Machine-learning estimates, not calculations

Crystal  Space group  System  Theory  Remark  Result
beta-Ga2O3  C2/m  1NN complex of Ta on the Ga sublattice with Be on the Ga sublattice  estimated HSE06  -  binding energy (positive if they attract) (Fermi level at the host's own trapped hole's level) -0.08 eV
polar orthorhombic HfO2  -  complex of P in place of one O atom and a vacancy on the Hf site  ML-predicted HSE06  shallow levels aren't counted  -1/-3 level relative to the VBM 3.48 eV
ZnO  -  interstitial C with charge 0, wurtzite  ML-estimated HSE06  -  energy barrier for diffusion (excluding formation) 1.64 eV
GaP  -  mobile interstitial Ru in charge state +2, zinc-blende  ML-r2SCAN  -  migration enthalpy 1.38 eV
zinc-blende CdTe  -  Co atom at an interstitial site [-1]  ML-estimated r2SCAN  -  migration barrier 0.6 eV
rutile TiO2  P42/mnm  Al on Ti's site next to Ge on Ti's site  ML-estimated HSE06  -  binding energy with the Fermi level at the host's own trapped hole's level 0.07 eV
α-quartz SiO2  -  nearest-neighbor pair of S replacing an O atom and Hf in place of one Si atom  ML-estimated HSE06  -  pair binding energy at total charge 0 0.08 eV
BeO  -  Sc on interstitial sites in charge state +1, wurtzite  ML-r2SCAN  -  activation energy for migration 1.19 eV
wurtzite GaN  -  Zr_Ga-Be_i pair  surrogate HSE06  -  binding energy of the +3 complex -0.85 eV
4H-SiC  -  Zn on the C sublattice directly beside one O atom in place of a host C atom  ML-HSE06  -  pair binding energy at total charge -2 1.16 eV
monoclinic ZrO2  P21/c  Sn at a site normally held by Zr and interstitial Ni on neighbouring sites  ML-HSE06  shallow levels aren't counted  transition level above valence band (+2/+1) 2.2 eV
bulk 2H-MoS2  -  single Ag atom replacing Mo and the Nb_Mo substitutional defect on neighbouring sites  ML-estimated HSE06  -  binding energy of the neutral pair 0.31 eV
zinc-blende GaAs  -  complex of N in place of one As atom and an extra, interstitial F atom  surrogate HSE06  shallow levels aren't counted  location of ε(+1/-1) above the valence band edge 0.32 eV
In0.5Ga0.5As, with In and Ga in alternate (001) planes (the real alloy is mostly random)  -  nearest-neighbour configuration of W substituting for In and W on the In sublattice  ML-estimated HSE06  shallow levels aren't counted  E(+3/+2) − E_VBM 0.02 eV
quartz-type GeO2  -  Al-on-Ge substitution as a nearest neighbour of substitutional La on the Ge site  estimated HSE06  -  binding energy of the pair in charge state +2 1.43 eV
h-BN  P6_3/mmc, #194  pair made of a H interstitial and a vanadium interstitial  ML-estimated HSE06 hybrid DFT  shallow levels aren't counted  (3+/1+) CTL above the VBM 0.46 eV